Within ML-r2SCAN+rVV10, B-type pentoxide-type Nb₂O₅ (111) covered by Nb (110) (remark: this method failed a lab check) is found to have a work of adhesion (at most twice the metal's surface energy) of 2.68 J/m².

Within ML-r2SCAN+rVV10, TiO₂ (101) (anatase type) covered by Cu (001) (remark: this method failed a lab check) is found to have a work of adhesion (at most twice the metal's surface energy) of 0.95 J/m².

Within ML-r2SCAN+rVV10, Sr-terminated cubic perovskite-type SrVO₃ (001) covered by Zr (0001) (remark: this method failed a lab check) is found to have a work of adhesion (at most twice the metal's surface energy) of 1.87 J/m².

δ-MoN-type MoN (10−11) covered by Ga (010) was studied in ML-r2SCAN+rVV10 (remark: this method failed a lab check), where its work of adhesion (at most twice the metal's surface energy) equals 2.40 J/m².

Within ML-r2SCAN+rVV10, Ti-terminated 312 MAX-type Ti₃SiC₂ (0001) covered by CuPd (110) (remark: this method failed a lab check) is found to have a work of adhesion (at most twice the metal's surface energy) of 3.98 J/m².

Within ML-r2SCAN+rVV10, Fe(110) on LiGaO2(100) (β-NaFeO2 structure) (remark: this method failed a lab check) is found to have a work of adhesion (at most twice the metal's surface energy) of 2.27 J/m².

Cu(111) on La2SiO5(−101) (X1 oxyorthosilicate structure) was studied in ML-r2SCAN+rVV10 (remark: this method failed a lab check), where its work of adhesion (at most twice the metal's surface energy) equals 0.92 J/m².

Within ML-r2SCAN+rVV10, MnP-type PtSi (011) covered by Ni (111) (remark: this method failed a lab check) is found to have a work of adhesion (at most twice the metal's surface energy) of 3.35 J/m².

Within ML-r2SCAN+rVV10, Cr(110) on YVO4(100) (zircon structure) (remark: this method failed a lab check) is found to have a work of adhesion (at most twice the metal's surface energy) of 1.52 J/m².

Within ML-r2SCAN+rVV10, B-terminated aluminium diboride-type TiB₂ (0001) covered by Co (0001) (remark: this method failed a lab check) is found to have a work of adhesion (at most twice the metal's surface energy) of 5.0 J/m².

Within ML-r2SCAN+rVV10, Al-terminated aluminium diboride-type AlB₂ (10−14) covered by Au (001) (remark: this method failed a lab check) is found to have a work of adhesion (at most twice the metal's surface energy) of 2.77 J/m².

Within ML-r2SCAN+rVV10, Sr-terminated orthorhombic perovskite-type SrHfO₃ (010) covered by Na (110) (remark: this method failed a lab check) is found to have a work of adhesion (at most twice the metal's surface energy) of 0.50 J/m².

CuPd(110) on LiCl(110) (rock salt structure) was studied in ML-r2SCAN+rVV10 (remark: this method failed a lab check), where its work of adhesion (at most twice the metal's surface energy) equals 0.69 J/m².

TiSi₂ (111) (C49 type) covered by Re (0001) was studied in ML-r2SCAN+rVV10 (remark: this method failed a lab check), where its work of adhesion (at most twice the metal's surface energy) equals 4.12 J/m².

Sn-terminated orthorhombic perovskite-type CaSnO₃ (010) covered by Mg (0001) was studied in ML-r2SCAN+rVV10 (remark: this method failed a lab check), where its work of adhesion (at most twice the metal's surface energy) equals 1.47 J/m².

Within ML-r2SCAN+rVV10, Mg(0001) on OsB2(110) (ruthenium diboride structure) (remark: this method failed a lab check) is found to have a work of adhesion (at most twice the metal's surface energy) of 1.31 J/m².

SiC (10−10) (4H type) covered by TiAl (101) was studied in ML-r2SCAN+rVV10 (remark: this method failed a lab check), where its work of adhesion (at most twice the metal's surface energy) equals 3.67 J/m².

tugarinovite-type MoO₂ (100) covered by Rh (111) was studied in ML-r2SCAN+rVV10 (remark: this method failed a lab check), where its work of adhesion (at most twice the metal's surface energy) equals 1.99 J/m².

X1 oxyorthosilicate-type La₂SiO₅ (100) covered by Na (110) was studied in ML-r2SCAN+rVV10 (remark: this method failed a lab check), where its work of adhesion (at most twice the metal's surface energy) equals 0.52 J/m².

Cu(111) on CdF2(110) (fluorite structure) was studied in ML-r2SCAN+rVV10 (remark: this method failed a lab check), where its work of adhesion (at most twice the metal's surface energy) equals 1.01 J/m².

Within ML-r2SCAN+rVV10, TiAl-terminated antiperovskite-type Ti₃AlN (111) covered by Hf (0001) (remark: this method failed a lab check) is found to have a work of adhesion (at most twice the metal's surface energy) of 4.31 J/m².

Within ML-r2SCAN+rVV10, TiO₂ (001) (brookite type) covered by Zn (0001) (remark: this method failed a lab check) is found to have a work of adhesion (at most twice the metal's surface energy) of 0.58 J/m².

Within ML-r2SCAN+rVV10, calcite-type MgCO₃ (10−14) covered by Al (111) (remark: this method failed a lab check) is found to have a work of adhesion (at most twice the metal's surface energy) of 0.360 J/m².

Pb(111) on Zr-ended SrZrO3(101) (orthorhombic perovskite structure) was studied in ML-r2SCAN+rVV10 (remark: this method failed a lab check), where its work of adhesion (at most twice the metal's surface energy) equals 0.58 J/m².